amorphous Nb61Ti9H30 (2.093 g/cm3) by ML-r²SCAN (remark: a learned potential made the glass) => low-frequency dielectric constant 16
Ta4Te6P2O27 (P21/c), P-on-Te antisite defect (PTe), Δμ at the growth limit of lowest defect ΔH_f by ML-r2SCAN with HSE06 band edges (remark: further charges may be stable) => formation energy (E_F = E_g/2) 2.1 eV
Ca3Mg3Cu4As3Rh2 (P4/mmm) by ML-r²SCAN => compression modulus 77 GPa
cadmium aluminum molybdenum oxide (Cd4Al6MoO16) (I-43m), N substituting for O (NO), Δμ at the growth limit of lowest defect ΔH_f by ML-r2SCAN with HSE06 band edges (remark: further charges may be stable) => formation energy (E_F = E_g/2) 3.7 eV
LuZr6Cl18 (R-3) by ML-r2SCAN+rVV10 => rigidity modulus 16 GPa
AlAs1−xPx (x = 0.1875)/Zn0.125Cd0.25Mg0.625S heterostructure, pseudomorphic on ZnSe(001) by ML-HSE06+SOC (remark: this method failed a lab check) => ΔE_v (first layer relative to the second layer) 1.7 eV
barium bismuth oxide (BaBi2O6) (Cc) by ML-DD-r2SCANH with spin-orbit coupling => estimated band gap 3.0 eV
NbO1.82N0.45/SiGe3 by ML-r2SCAN with hybrid band edges (remark: a learned potential made the glass; this method failed a lab check) => electron injection barrier 0.4 eV
Pd (Fm-3m), dilute Ba impurity by ML-r²SCAN => solution energy referenced to the solute's elemental chemical potential 0.6 eV
Na(XeF2)2(PF6) (I4/mcm) by ML-r2SCAN+rVV10 (remark: without LO-TO splitting) => highest Γ-point phonon frequency 815 1/cm
InxAl1−xAs (x = 0.5)/Ge1−xSnx (x = 0.0625) heterostructure, pseudomorphic on InP(001) by ML-HSE06+SOC (remark: this method failed a lab check) => ΔE_v (first layer relative to the second layer) -0.9 eV
amorphous Ge29As22Te35Se14 by ML-HSE06 (remark: a learned potential made the glass) => estimated band gap excluding tail states 1.5 eV
Ir(111) on NaTaO3(010) (orthorhombic perovskite structure) by ML-r2SCAN+rVV10 with HSE06 band edges => n-type barrier height 1.0 eV
Ia-3 Gd2O3(110)/P-4m2 Si3Ge(112) [diamond structure (110)] interface by ML-r2SCAN+rVV10 (remark: this method failed a lab check) => ideal work of separation (W_sep) 2.0 J/m^2
MgSc4Ge2Te8S4 (C2/m) by ML-r2SCAN+rVV10 => rigidity modulus 16 GPa
AlN(000-1) with a RuB2 overlayer by ML-r²SCAN => interfacial energy per unit area (γ_int) 2.3 J/m^2